Within ML-r2SCAN with HSE06's shift, a-As–Te–Se (29 at.% As, 22 at.% Te and 49 at.% Se) (remark: a learned potential made the glass; this method failed a lab check) is found to have an estimated Tauc bandgap Eg of 1.1 eV. a-Si₀.₅₆Mg₀.₃₃La₀.₁₁Ox was studied in ML-r2SCAN with HSE06's shift (remark: a learned potential made the glass; this method failed a lab check), where its estimated Tauc bandgap Eg equals 6.6 eV. Within ML-r2SCAN with HSE06's shift, a-Zn–Sb–Te–S (17 at.% Zn, 48 at.% Sb, 23 at.% Te and 12 at.% S) (remark: a learned potential made the glass; this method failed a lab check) is found to have an estimated Tauc bandgap Eg of 0.5 eV. a-Si₀.₆₇Bi₀.₁₉Sr₀.₁₄Ox was studied in ML-r2SCAN with HSE06's shift (remark: a learned potential made the glass; this method failed a lab check), where its estimated Tauc bandgap Eg equals 4.8 eV.